Values estimated by a neural network for real and hypothetical materials.

With ML-r²SCAN+U and HSE06, we obtain for KNi4(PO4)3 (Pnnm) a clamped-ion dielectric permittivity ε(∞) of 2.99.
With ML-r²SCAN with hybrid band edges, we obtain for the a-Sc0.9Ta0.1O1.6/MoTe2 monolayer interface (remark: a learned potential made the glass; this method failed a lab check) a conduction band offset (Sc0.9Ta0.1O1.6 relative to MoTe2) of 2.07 eV.
Calculations on trigonal Hg3Li7Ge2As3O18 (P3, #143) with ML-r²SCAN, quasi-harmonic to first order yield a r2SCAN-calculated average linear thermal expansivity at room temperature of 10.5 ppm/K.
Calculations on amorphous Al36Si32Sn17B15 oxide with ML-r²SCAN+rVV10 (remark: a learned potential made the glass) yield a per-atom formation energy of -2.70 eV/atom.
Calculations on the Ge(110)–TaB interface with ML-r²SCAN with HSE06 band edges (remark: this method failed a lab check) yield an E_c − E_F at the interface of 0.49 eV.
Calculations on a N_Se center in rhombohedral Be2TeSe (R3m, #160) with ML-HSE (remark: further charges may be stable) yield an ε(0/-) − E_v of 0.08 eV.
With ML-r²SCAN, we obtain for rhombohedral Co7K4O14 (R3, #146) a predicted band gap of 0.56 eV.
With ML-HSE, we obtain for a Mg_O center in tetragonal Pd2La2O5 (P42/m, #84) (remark: further charges may be stable) an ε(0/-) − E_v of 1.98 eV.
With ML-HSE06 + spin-orbit coupling, we obtain for an AlGaAs (Al fraction 0.0625)/GaAsSb (Sb fraction 0.1875) heterostructure on a (001) GaAs substrate (remark: this method failed a lab check) a conduction band offset (GaAs0.8125Sb0.1875 relative to Al0.0625Ga0.9375As) of -0.04 eV.
Calculations on an InGaSb (In fraction 0.1875)/InAs0.1875P0.625Sb0.1875 heterostructure on a (001) InP substrate with ML-HSE06 + spin-orbit coupling (remark: this method failed a lab check) yield a valence band offset (In0.1875Ga0.8125Sb relative to InAs0.1875P0.625Sb0.1875) of 0.80 eV.
With ML-r²SCAN, we obtain for Rb2CO3 (P21/c) a clamped-ion dielectric permittivity ε(∞) of 2.33.
With ML-r²SCAN, we obtain for triclinic RuCaBa2Sb3 (P-1, #2) a predicted band gap of 0.00 eV.